Estimated by a model fitted to DFT

compound; theory; remark; ideal work of separation [J m⁻²]
BeTe (111)A (F4̄3m)/NaYS₂ (0001) (R3̄m) interface; ML-estimated r²SCAN+rVV10; -; 0.67
Co (101̄1) (P6₃/mmc)/BaH₂ (001) (Pnma) interface; ML-estimated r²SCAN+rVV10; this method failed a lab check: work of separation; 1.49
InN (112̄0) (P6₃mc)/AlInAs₂ (100) (P4̄m2) [zincblende (110)] interface; ML-estimated r²SCAN+rVV10; -; 1.52
Pt₃Sn (111)–HfGeO₄ (001) (scheelite structure) interface; ML-estimated r²SCAN+rVV10; this method failed a lab check: a work of adhesion's change between two substrates; 0.81
I4/mmm Y2BiO2(103) on Cmmm Ta5B6(111); ML-estimated r²SCAN+rVV10; -; 2.28
P6/mmm LaZn5(10-10) on Fm-3m Ir(100); ML-estimated r²SCAN+rVV10; -; 4.79
NbP (103) (I4₁md)/Ni₃B (011) (Pnma) interface; ML-estimated r²SCAN+rVV10; -; 3.94
Ir₂P (110) (Fm3̄m)/BaO₂ (001) (I4/mmm) interface; ML-estimated r²SCAN+rVV10; this method failed a lab check: work of separation; 1.48